Output of a DFT surrogate for possibly hypothetical materials (not simulated directly):

Formula & Space group & Functional & Bulk modulus divided by modulus of rigidity \\
\hline
rhombohedral LaSr$_2$Al$_9$ & R$\bar{3}$m, No. 166 & ML-r2SCAN meta-GGA & 1.69 \\
TaNi2Pt8 & C2/m & ML-r2SCAN meta-GGA & 2.88 \\
orthorhombic V$_6$NbAg & Amm2, No. 38 & ML-r2SCAN meta-GGA & 3.33 \\
monoclinic NaAg(NO$_3$)$_2$ & C2/m, No. 12 & ML-r2SCAN meta-GGA & 3.05 \\
Sr2RhCu4Ga3 & P-4m2 & ML-r2SCAN meta-GGA & 3.13 \\
Zr4In5Sn4Pd5Rh & Amm2 & ML-r2SCAN meta-GGA & 2.57 \\
triclinic Zr$_2$GeAl & P1, No. 1 & ML-r2SCAN meta-GGA & 1.63 \\
orthorhombic Cu$_5$NiPt$_4$ & Pmmm, No. 47 & ML-r2SCAN meta-GGA & 3.18 \\